# Estimates from a network trained on simulations

1. tetragonal ordered Ba₁.₅Sr₁.₅SbN (P4̄2m): ML-r2SCANh formation energy -1.05 eV atom⁻¹
2. amorphous Hf₀.₈Ho₀.₂S₁.₉ in contact with InAs: ML-r2SCAN with hybrid band edges (remark: a learned potential made the glass; this method failed a lab check; 4f levels left out) CBO (Hf₀.₈Ho₀.₂S₁.₉ − InAs) 2.31 eV
3. orthorhombic Co₃H₂In₃Ni₄ (Immm): ML-r2SCAN formation energy 0.01 eV atom⁻¹
4. Ba3BeSi2O8 (C2/c): ML-r2SCAN predicted E_g 5.52 eV
5. In0.375Ga0.625As/AlAs on GaAs0.125Sb0.875(001): ML-HSE06 + spin-orbit coupling (remark: this method failed a lab check) CBO (AlAs − In₀.₃₇₅Ga₀.₆₂₅As) 0.69 eV
6. orthorhombic Ag₃PS₄(010)/Mn₂GeO₅(201̄) [C2/c] stack: ML-r2SCAN+rVV10 with HSE06 band edges VBO (Ag₃PS₄ − Mn₂GeO₅) 0.89 eV
7. Ir(001) in contact with Al-terminated Ti₂AlC(0001): ML-r2SCAN+rVV10 (remark: this method failed a lab check) work of separation W_sep 5.48 J/m²
8. Te2MnZn (I4/mmm): ML-PBEsol elastic shear modulus 13.2 GPa
9. Cr(110) in contact with LaScO₃(100): ML-r2SCAN+rVV10 with HSE06 band edges φ_Bn 1.45 eV
10. Pr2Tl5BiS7 (Pban): ML-r2SCAN and r2SCAN+rVV10 high-frequency dielectric constant 9.0
11. GaPO4 (P3121), N on O's site, in the growth that favours it most: ML-r2SCAN with HSE06 band edges (remark: further charges may be stable) defect formation energy at mid-gap 2.51 eV
12. Fe4V2O9 (P-3c1): ML-HSE06 high-frequency dielectric constant 6.77
13. amorphous silicon strontium titanium oxynitride (Si₀.₆₄Sr₀.₂₉Ti₀.₀₇O₁.₁₂N₀.₃₉₃): ML-r2SCAN (remark: a learned potential made the glass) formation energy per atom -2.55 eV atom⁻¹
14. trigonal C₂Cr₂MoS(011̄3) slab (P3̄m1): ML-r2SCAN surface formation energy 1.29 J/m²
15. amorphous Ni₀.₅₉H₀.₃₂N₀.₀₉ (1.175 g/cc): ML-r2SCAN+rVV10 (remark: a learned potential made the glass) Young's modulus E 63 GPa
16. amorphous Tb₀.₈B₀.₂O₁.₅ in contact with 4H-SiC: ML-r2SCAN with hybrid band edges (remark: a learned potential made the glass; this method failed a lab check; 4f levels left out) CBO (Tb₀.₈B₀.₂O₁.₅ − 4H-SiC) 0.36 eV
17. amorphous Hf₀.₅As₀.₃₈Ge₀.₁₂: ML-r2SCAN (remark: a learned potential made the glass) zero-frequency dielectric constant 18.4
18. amorphous La56Bi22P16Ti6 oxide: ML-r2SCAN+rVV10 (remark: a learned potential made the glass) formation energy per atom -3.05 eV atom⁻¹
19. cubic AgCr₄Te₈Zn (F4̄3m): ML-r2SCAN predicted E_g 0.00 eV
20. BaMg(CO3)2 (P21/m), Li on Mg's site: ML-r2SCAN with HSE06 band edges (remark: further charges may be stable) (0/-) CTL above the VBM 1.56 eV
21. tetragonal Li₂N₂Sn (I4̄2d): ML-r2SCANh low-frequency dielectric constant 11.2
22. orthorhombic AlN₃Sc₂ (Cmc2₁): ML-r2SCAN bulk modulus K 172 GPa
23. PbHf0.5Ge0.5O3/BiScO3 on LaInO3(001): an ML model of a dielectric-dependent hybrid + spin-orbit coupling (remark: this method failed a lab check) CBO (BiScO₃ − PbHf₀.₅Ge₀.₅O₃) 0.07 eV
24. Gd2(SeO3)2(SeO4) (P21/c), at 300 K: ML-r2SCAN isotopically pure lattice thermal conductivity 1.13 W/m·K
25. Pr5O6 (C2/m), (001) surface: ML-r2SCAN work function Φ 2.91 eV
26. tetragonal FrLiPo (P4/nmm): ML-r2SCAN predicted E_g 1.75 eV
27. Ru3Ir on amorphous HfSiO4: ML-r2SCAN (remark: a learned potential made the glass) work of adhesion W_ad for rigid separation 1.10 J/m²
28. cubic Hg₈O (F4̄3m): ML-r2SCAN+rVV10 formation energy -0.04 eV atom⁻¹
29. interface of Al₀.₅₆₂₅Ga₀.₄₃₇₅As₀.₅Sb₀.₅ with GaPSb (93.75% Sb) (substrate: In₀.₂₅Al₀.₇₅As(001)): ML-HSE06 + spin-orbit coupling (remark: this method failed a lab check) CBO (GaP₀.₀₆₂₅Sb₀.₉₃₇₅ − Al₀.₅₆₂₅Ga₀.₄₃₇₅As₀.₅Sb₀.₅) -0.12 eV
30. tetragonal ordered BeSn₀.₅Si₀.₅As₂ (I4̄), substitutional zinc on the silicon site (ZnSi): an ML model of the study of a defect (r2SCAN, against HSE06's band edges) (remark: further charges may be stable) mid-gap defect formation energy in the most favourable chemical-potential limit 0.28 eV
31. BaAl2Se4 (I4/m): ML-r2SCAN+rVV10 effective mass of a hole (m*_h) 1.03 m0
32. amorphous Ti₀.₅₂As₀.₃₈Te₀.₁: ML-r2SCAN with HSE06's shift (remark: a learned potential made the glass; this method failed a lab check) predicted E_g (Tauc) 2.32 eV